Estimated by a model fitted to DFT

- YOF in R-3m, interstitial Ru, q = +2, rhombohedral: ML-estimated HSE06 rate-limiting migration barrier 2.64 eV
- Y2O3, Lu_i(+3), bixbyite: surrogate r2SCAN migration barrier 1.94 eV
- SiGe in F-43m, interstitially diffusing Fe in the +2 charge state, ordered zinc-blende: ML-predicted HSE06 rate-limiting migration barrier 0.73 eV
- ZnO in P63mc, Si_i^0, wurtzite: surrogate r2SCAN energy barrier for diffusion (excluding formation) 0.92 eV